Compound; Space group; Case; Functional; Remark; (1+/0) donor level above the valence band [eV]
BN; P63/mmc; C on B's site; ML-HSE; further charges may be stable; 3.5